Rough figures, taken from calculations and perturbed at random

Formula  Symmetry  Case  Theory  Remark  Result
baddeleyite-type HfO2  -  pair made of hafnium-site indium and hafnium-site tin (In_Hf–Sn_Hf)  approximate HSE06  -  binding energy (positive means attraction) for In_Hf⁻ + Sn_Hf⁰ ⇌ (In_Hf-Sn_Hf)⁻ -0.12 eV
m-ZrO2  -  pair made of oxygen-site nitrogen and fluorine in an interstitial position (N_O–F_i)  approximate HSE06  N_O–F_i(+4) can rearrange into a lower defect; the host may rearrange around N_O–F_i(+4); N_O–F_i can rearrange into a lower defect; the host may rearrange around F_i(0); F_i can rearrange into a lower defect  binding energy (positive means attraction) for N_O⁴⁺ + F_i⁰ ⇌ (N_O-F_i)⁴⁺ 2.05 eV
zinc-blende SiC  -  pair made of carbon-site boron and hydrogen in an interstitial position (B_C–H_i)  approximate HSE06  -  binding energy (positive means attraction) for B_C⁻ + H_i⁺ ⇌ (B_C-H_i)⁰ 1.74 eV
Al2O3  C2/m  migration of the silicon interstitial, θ-phase, neutral  approximate HSE06  -  Em along [0 1 0] 0.69 eV
diamond cubic Si  Fd-3m  N on Si's site next to Sn on Si's site  approximate HSE06  -  binding energy (positive means attraction) for neutral pair from neutral constituents 0.67 eV
AlN  -  pair made of aluminum-site lithium and aluminum-site yttrium (Li_Al–Y_Al)  approximate HSE06  the host may rearrange around Li_Al–Y_Al(+1)  transition level (+/-) below Ec 4.59 eV
ordered Hf0.5Zr0.5O2  Pc  pair made of hafnium-site lanthanum and zirconium-site lanthanum (La_Hf–La_Zr), ordered alloy  approximate HSE06  the host may rearrange around La_Hf–La_Zr(+1); the host may rearrange around La_Hf(+1)  binding energy (positive means attraction) for La_Hf⁺ + La_Zr⁰ ⇌ (La_Hf-La_Zr)⁺ 1.23 eV
h-BN  -  pair made of boron-site aluminum and a nitrogen-site vacancy (Al_B–V_N)  approximate HSE06  -  binding energy (positive means attraction) for Al_B⁰ + V_N⁰ ⇌ (Al_B-V_N)⁰ 3.18 eV
GaN  -  pair made of gallium-site beryllium and gallium-site scandium (Be_Ga–Sc_Ga)  approximate HSE06  -  binding energy (positive means attraction) for neutral pair from neutral constituents -0.36 eV
β-Si3N4  P63/m  pair made of nitrogen-site oxygen and nitrogen-site oxygen (O_N–O_N)  approximate HSE06  the host may rearrange around O_N–O_N(-2)  transition level (0/2-) above Ev 4.06 eV
wurtzite BeO  P63mc  B on Be's site next to B on Be's site  approximate HSE06  the host may rearrange around B_Be–B_Be(-4); B_Be–B_Be(-4) may not be converged; B_Be–B_Be(-6) has rearranged away from the named sites; some electrons of B_Be–B_Be(-6) may be the host's own; B_Be–B_Be(-6) may not be converged  transition level (4-/6-) above Ev 9.2 eV